Neural-network predictions for known or invented materials (not calculations):

Within ML-HSE06+SOC, Ge/Si0.3125Ge0.6875 on Si0.8125Ge0.1875(001) (remark: this method failed a lab check) is found to have a VBO (Ge − Si0.3125Ge0.6875) of 0.3 eV.